Output of a DFT surrogate for known or invented materials.

Ge diffusing interstitially in YCrGe₂ (space group Pmn2₁) (path: the easiest) was studied in ML-r²SCAN on a learned potential's paths, where its migration barrier equals 0.39 eV.

O vacancy hopping in Rh₂WO₆ (space group P312) (ion charge: 1, path: the easiest) was studied in ML-HSE06 on a learned potential's paths, where its migration barrier equals 1.59 eV.

Sr migration by the interstitial mechanism in SrY2Te4 (space group R-3m) (charge: 1, path: the easiest) was studied in ML-HSE06 on a learned potential's paths, where its migration barrier equals 0.99 eV.

Within ML-r²SCAN on a learned potential's paths, Ru migration by the interstitial mechanism in Ru2MnHf (space group Fm-3m) (path: the easiest) is found to have a migration barrier of 0.39 eV.

C diffusing interstitially in La₄CSb₂ (space group I4/mmm) (path: the easiest) was studied in ML-r²SCAN on a learned potential's paths, where its migration barrier equals 0.91 eV.

Within ML-r²SCAN+rVV10 on a learned potential's paths, Sb vacancy hopping in Sb₄Ge₃ (space group R3̄m) (path: the easiest) is found to have a migration barrier of 0.61 eV.

O migration by the vacancy mechanism in Ba3Ru2O7 (space group Ccce) (path: the easiest) was studied in ML-r²SCAN on a learned potential's paths, where its migration barrier equals 1.64 eV.

Co vacancy hopping in Co₂SiO₄ (space group Fd3̄m) (ion charge: 2, path: the easiest) was studied in ML-r²SCAN+U on a learned potential's paths, where its migration barrier equals 0.86 eV.